Values estimated by a neural network (not first-principles results).

formula; symmetry; method; remark; estimated absorption onset relative to the band gap [eV]
La3Ga9SnGe2O24; P-1; ML-r2SCAN shifted to the HSE06 gap; -; 0.162
Pr4FeSe3S3O; P-1; ML-r2SCAN shifted to the HSE06 gap; 4f levels left out; 0.179
RbAg3Ir2F12; Pnnm; ML-r2SCAN shifted to the HSE06 gap; -; 0.032
NaAg2LaBr6; P3m1; ML-r2SCAN+rVV10 shifted to the HSE06 gap; -; 0.203
C16H24O2Ga2; P-1; ML-r2SCAN+rVV10 shifted to the HSE06 gap; -; 0.068
La2ZnNiO6; R-3; ML-r2SCAN+U shifted to the HSE06 gap; -; 0.485
NaLi3Mg4Sc4S12; C2; ML-r2SCAN shifted to the HSE06 gap; -; 0.593
Rb2CeInBr6; P21/c; ML-r2SCAN+U+rVV10 shifted to the HSE06 gap; -; 0.462